Surrogate-model predictions

compound	symmetry	system	theory	result
4H-SiC	-	Ga atom occupying a Si lattice site neighboring a Cr atom occupying a C lattice site	ML-predicted hybrid DFT (HSE06)	pairing energy (energy released on pairing) for Cr_C (q = +2) + Ga_Si (q = -1) → (Cr_C-Ga_Si) (q = +1) 1.56 eV
θ-Al2O3	-	Cl in an interstitial position neighboring a Sr atom occupying an Al lattice site	ML-estimated hybrid DFT (HSE06)	pairing energy (energy released on pairing) for E_F = E_v + E_g/2 0.63 eV
monoclinic ZrO2	P2_1/c, #14	Cu in an interstitial position neighboring C in an interstitial position	ML-predicted hybrid DFT (HSE06)	pairing energy (energy released on pairing) for neutral pair from neutral constituents 2.16 eV
wurtzite GaN	P6_3mc, #186	native Ga interstitial neighboring a W atom occupying a Ga lattice site	ML-hybrid DFT (HSE06)	pairing energy (energy released on pairing) for neutral pair from neutral constituents 2.19 eV